Values estimated by a neural network for known or invented materials (not first-principles results)

When Pm-3m ScRh3(100) on Pbam Bi2Al4O9(010) is calculated with ML-r²SCAN+rVV10 with HSE06 band edges (remark: this method failed a lab check), the electron injection barrier is 0.96 eV.
We ran ML-r²SCAN+rVV10 with HSE06 band edges on Fd-3m Ti2C(111) on a Fm-3m Rb2S(110) substrate, coincidence cell 3 (remark: this method failed a lab check) and found that its electron injection barrier is 0.20 eV.
When Pnma Ni2Si(101) on F-43m ZnS(110) is calculated with ML-r²SCAN+rVV10 with HSE06 band edges (remark: this method failed a lab check), the electron injection barrier is 1.41 eV.
When P4/mmm NbIr(101) on an I41/amd ZrSiO4(110) substrate, coincidence cell 2 is calculated with ML-r²SCAN+rVV10 with HSE06 band edges (remark: this method failed a lab check), the electron injection barrier is 1.73 eV.
When Fm-3m Au(100) on a P4/nmm NdOBr(001) substrate is calculated with ML-r²SCAN+rVV10 with HSE06 band edges (remark: this method failed a lab check; 4f levels left out), the electron injection barrier is 2.19 eV.
When Cmcm Pd3Te2(010) on a R-3 La4Ti3O12(0001) substrate is calculated with ML-r²SCAN+rVV10 with HSE06 band edges (remark: this method failed a lab check), the electron injection barrier is 1.64 eV.
We ran ML-r²SCAN+rVV10 with HSE06 band edges on Pm-3m YMg(110) on F-43m AlN(110) (remark: this method failed a lab check) and found that its electron injection barrier is 1.62 eV.
When R-3m Bi3Se4(0001) on a Fm-3m SrO(100) substrate is calculated with ML-r²SCAN+rVV10 with HSE06 band edges (remark: this method failed a lab check), the electron injection barrier is 3.87 eV.